Estimated by a model fitted to DFT

{"compound": "cubic diamond (carbon)", "system": "C interstitial next to a substitutional Si dopant", "method": "ML-predicted DFT-HSE06", "binding energy of the complex (Si_{C}[0] + C_{i}[−2] ⇌ (Si_{C}-C_{i})[−2], isolated defects minus complex) [eV]": 2.79}
{"compound": "diamond cubic elemental silicon", "space_group": "Fd-3m, cubic", "system": "interstitial Na next to interstitial C", "method": "estimated DFT-HSE06", "binding energy of the complex (C_{i}[−1] + Na_{i}[+1] ⇌ (C_{i}-Na_{i})[0], isolated defects minus complex) [eV]": 1.07}
{"compound": "sphalerite (zinc monosulfide)", "system": "interstitial vanadium next to substitutional N on the S site", "method": "surrogate DFT-HSE06", "binding energy of the complex (N_{S}[−1] + vanadium_{i}[+1] ⇌ (N_{S}-vanadium_{i})[0], isolated defects minus complex) [eV]": 1.17}
{"compound": "wurtzite aluminium nitride", "space_group": "P63mc, hexagonal", "system": "interstitial H next to substitutional As on the N site", "method": "estimated DFT-HSE06", "binding energy of the complex (As_{N}[0] + H_{i}[+1] ⇌ (As_{N}-H_{i})[+1], isolated defects minus complex) [eV]": 0.55}
{"compound": "alpha-Al2O3", "space_group": "R-3c", "system": "Ti on Al's site next to interstitial vanadium (V, which isn't a vacancy)", "method": "estimated DFT-HSE06", "binding energy of the complex (neutral defects, isolated defects minus complex) [eV]": 1.77}
{"compound": "ZnTe", "space_group": "F-43m", "system": "P on Te's site next to interstitial Co", "method": "ML-DFT-HSE06", "binding energy of the complex (P_{Te}[−1] + Co_{i}[+1] ⇌ (P_{Te}-Co_{i})[0], isolated defects minus complex) [eV]": 0.63}
{"compound": "monoclinic indium gallium zinc oxide", "space_group": "P2/m, monoclinic", "system": "interstitial Mn next to substitutional Ti on the In site, an ordered alloy", "method": "estimated DFT-HSE06", "binding energy of the complex (Ti_{In}[+1] + Mn_{i}[+2] ⇌ (Ti_{In}-Mn_{i})[+3], isolated defects minus complex) [eV]": -0.6}
{"compound": "o-hafnium(IV) oxide", "space_group": "Pca21, orthorhombic", "system": "O vacancy next to substitutional Si on the O site", "method": "ML-estimated DFT-HSE06", "binding energy of the complex (Si_{O}[0] + V_{O}[+2] ⇌ (Si_{O}-V_{O})[+2], isolated defects minus complex) [eV]": 1.65}
{"compound": "zinc-blende SiGe", "space_group": "F-43m", "system": "Al on Ge's site next to Ni on Si's site, an ordered alloy", "method": "ML-DFT-HSE06", "binding energy of the complex (Al_{Ge}[−1] + Ni_{Si}[+1] ⇌ (Al_{Ge}-Ni_{Si})[0], isolated defects minus complex) [eV]": 0.64}
{"compound": "wurtzite gallium mononitride", "system": "interstitial Cu next to substitutional Ca on the Ga site", "method": "ML-DFT-HSE06", "binding energy of the complex (neutral defects, isolated defects minus complex) [eV]": 3.6}
{"compound": "2H-moly disulfide", "space_group": "P63/mmc, hexagonal", "system": "S vacancy next to substitutional Ge on the Mo site", "method": "estimated DFT-HSE06", "binding energy of the complex (Ge_{Mo}[−1] + V_{S}[0] ⇌ (Ge_{Mo}-V_{S})[−1], isolated defects minus complex) [eV]": 0.81}
{"compound": "bixbyite In2O3", "space_group": "Ia-3", "system": "Na on In's site next to Si on In's site", "method": "ML-DFT-HSE06", "binding energy of the complex (Na_{In}[+1] + Si_{In}[+1] ⇌ (Na_{In}-Si_{In})[+2], isolated defects minus complex) [eV]": 0.9}
{"compound": "tetragonal zirconium(IV) silicate", "space_group": "I41/amd, tetragonal", "system": "interstitial Co next to substitutional C on the Si site", "method": "ML-predicted DFT-HSE06", "binding energy of the complex (C_{Si}[−2] + Co_{i}[−1] ⇌ (C_{Si}-Co_{i})[−3], isolated defects minus complex) [eV]": 1.38}
{"compound": "2H-tungsten(IV) selenide", "system": "interstitial N next to interstitial C", "method": "ML-DFT-HSE06", "binding energy of the complex (neutral defects, isolated defects minus complex) [eV]": 2.23}
{"compound": "c-boron nitride", "system": "substitutional W on the B site next to substitutional Lu on the B site", "method": "ML-DFT-HSE06", "binding energy of the complex (Lu_{B}[0] + W_{B}[+1] ⇌ (Lu_{B}-W_{B})[+1], isolated defects minus complex) [eV]": 0.48}
{"compound": "diamond-cubic germanium", "system": "Ge interstitial next to a substitutional C dopant", "method": "ML-predicted DFT-HSE06", "binding energy of the complex (EF = Ev + Eg/2, isolated defects minus complex) [eV]": 1.07}
{"compound": "monoclinic ordered Hf0.5Zr0.5O2", "space_group": "Pc, monoclinic", "system": "substitutional Fe on the Hf site next to substitutional As on the Hf site, an ordered alloy", "method": "surrogate DFT-HSE06", "binding energy of the complex (As_{Hf}[+1] + Fe_{Hf}[+1] + h⁺ ⇌ (As_{Hf}-Fe_{Hf})[+3], isolated defects minus complex) [eV]": 0.07}
{"compound": "4H-SiC", "space_group": "P63mc", "system": "Ag on Si's site next to interstitial Fe", "method": "ML-estimated DFT-HSE06", "binding energy of the complex (Ag_{Si}[−2] + Fe_{i}[+1] ⇌ (Ag_{Si}-Fe_{i})[−1], isolated defects minus complex) [eV]": 2.1}
{"compound": "tetragonal SrTiO3", "space_group": "I4/mcm", "system": "Fe on Sr's site next to In on Ti's site", "method": "ML-predicted DFT-HSE06", "binding energy of the complex (Fe_{Sr}[+1] + In_{Ti}[−1] + 2 h⁺ ⇌ (Fe_{Sr}-In_{Ti})[+2], isolated defects minus complex) [eV]": 0.23}
{"compound": "cubic yttrium sesquioxide", "space_group": "Ia-3, cubic", "system": "interstitial Be next to substitutional Sc on the Y site", "method": "ML-DFT-HSE06", "binding energy of the complex (neutral defects, isolated defects minus complex) [eV]": 0.25}
{"compound": "monoclinic ZrO2", "space_group": "P21/c", "system": "Mn on Zr's site next to interstitial F", "method": "ML-estimated DFT-HSE06", "binding energy of the complex (neutral defects, isolated defects minus complex) [eV]": 0.61}
{"compound": "Si2N2O", "space_group": "Cmc21", "system": "Cl on N's site next to F on N's site", "method": "ML-predicted DFT-HSE06", "binding energy of the complex (neutral defects, isolated defects minus complex) [eV]": 1.14}
{"compound": "β-trisilicon tetranitride", "space_group": "P63/m, hexagonal", "system": "interstitial C next to substitutional Mg on the Si site", "method": "ML-DFT-HSE06", "binding energy of the complex (Mg_{Si}[−2] + C_{i}[+1] ⇌ (Mg_{Si}-C_{i})[−1], isolated defects minus complex) [eV]": 1.9}
{"compound": "α-quartz silicon(IV) oxide", "system": "interstitial H next to substitutional Al on the Si site", "method": "estimated DFT-HSE06", "binding energy of the complex (Al_{Si}[0] + H_{i}[+1] ⇌ (Al_{Si}-H_{i})[+1], isolated defects minus complex) [eV]": 0.51}
{"compound": "β-gallium sesquioxide", "space_group": "C2/m, monoclinic", "system": "O vacancy next to substitutional As on the O site", "method": "ML-predicted DFT-HSE06", "binding energy of the complex (EF = Ev + Eg/2, isolated defects minus complex) [eV]": 0.99}
{"compound": "cubic gallium monoarsenide", "system": "substitutional P on the As site next to substitutional Cl on the As site", "method": "ML-DFT-HSE06", "binding energy of the complex (n-type limit, EF = Ec, isolated defects minus complex) [eV]": 0.19}
{"compound": "CaF2", "space_group": "Fm-3m", "system": "Be on Ca's site next to N on F's site", "method": "ML-predicted DFT-HSE06", "binding energy of the complex (Be_{Ca}[0] + N_{F}[+1] ⇌ (Be_{Ca}-N_{F})[+1], isolated defects minus complex) [eV]": 1.54}
{"compound": "zinc-blende InP", "space_group": "F-43m", "system": "Sc on In's site next to interstitial Cl", "method": "ML-estimated DFT-HSE06", "binding energy of the complex (neutral defects, isolated defects minus complex) [eV]": 0.37}
{"compound": "CuAu-I ordered In0.5Ga0.5As", "space_group": "P-4m2, tetragonal", "system": "In vacancy next to a Ga vacancy, an ordered alloy", "method": "ML-estimated DFT-HSE06", "binding energy of the complex (V_{Ga}[−1] + V_{In}[0] ⇌ (V_{Ga}-V_{In})[−1], isolated defects minus complex) [eV]": 1.14}
{"compound": "zinc-blende CdTe", "space_group": "F-43m", "system": "P on Te's site next to Sr on Cd's site", "method": "ML-predicted DFT-HSE06", "binding energy of the complex (neutral defects, isolated defects minus complex) [eV]": 0.3}
{"compound": "zincblende aluminium arsenide", "system": "interstitial H next to interstitial Fe", "method": "surrogate DFT-HSE06", "binding energy of the complex (Fe_{i}[+1] + H_{i}[+1] ⇌ (Fe_{i}-H_{i})[+2], isolated defects minus complex) [eV]": -0.1}
{"compound": "wurtzite ZnO", "space_group": "P63mc", "system": "Cl on O's site next to Re on Zn's site", "method": "surrogate DFT-HSE06", "binding energy of the complex (Cl_{O}[+1] + Re_{Zn}[+1] ⇌ (Cl_{O}-Re_{Zn})[+2], isolated defects minus complex) [eV]": -0.78}